Source of all values: a machine-learned model estimating the named method's output, not calculations or measurements. Some random noise has been added.

Next is a film of Au(111) on fluorite-structured NiSi₂(110) with 13.5 atoms/nm² of H at the interface (remark: this method has passed no lab check, and failed one on pairs that react), where ML-predicted r2SCAN+rVV10 puts the separation energy per unit area (after relaxation, impurity kept on the side that minimizes the energy) at 0.8 J/m^2.
For the interfacial work of separation of the Mo(110)-on-orthorhombic perovskite-structured LaScO₃(001) interface carrying P at a dose of 1.1e15 cm^-2 (remark: not checked against measurements), ML-predicted r2SCAN meta-GGA yields 0.9 J/m^2.
This section concerns La(111) on rock salt-structured TiN(001) with Zr at 13.4 atoms per nm² between them (remark: this method has passed no lab check, and failed one on pairs that react), whose work of separation (relaxed separated slabs minus the joined interface, per unit area, with the impurity on its preferred side) in ML-predicted r2SCAN+rVV10 is 2.8 J/m^2.
The ML-predicted r2SCAN meta-GGA prediction for the relaxed separation work (lower of the values for leaving the impurity on the film or on the substrate) of the Cd(0001)/B-terminated aluminium diboride-structured AlB₂(0001) stack with S impurities at 3.7e14 cm⁻² between the layers (remark: not checked against measurements) is 0.7 J/m^2.
Going by ML-predicted r2SCAN meta-GGA, the relaxed work of separation for a film of Pd(001) on M′-fergusonite-structured YTaO₄(010) with Cl at 2.8 atoms per nm² at the interface (remark: not checked against measurements) should be about 0.1 J/m^2.
For a system consisting of the interface between Au(111) and C40-structured VSi₂(0001) containing 11.3 atoms/nm² of F (remark: not checked against measurements), the ML-predicted r2SCAN meta-GGA interfacial work of separation (both surfaces relaxed, impurity retained by the one that binds it more strongly) is 0.1 J/m^2.
We report the ML-predicted r2SCAN+rVV10 interfacial work of separation (both surfaces relaxed, impurity retained by the one that binds it more strongly) for fluorite-structured CaF₂(111) coated with Cu(001), with 3.9 atoms of Mn per square nanometre at the boundary (remark: this method failed a lab check: a work of adhesion's change between two substrates) as 0.88 J/m^2.
For the relaxed film-substrate work of separation for Bi(0001) on Mo-terminated rhombohedral MoB2-structured MoB₂(0001) with 11.2 atoms of F per square nanometre trapped beneath the film (remark: this method has passed no lab check, and failed one on pairs that react), the ML-predicted r2SCAN+rVV10 value is about 0.5 J/m^2.
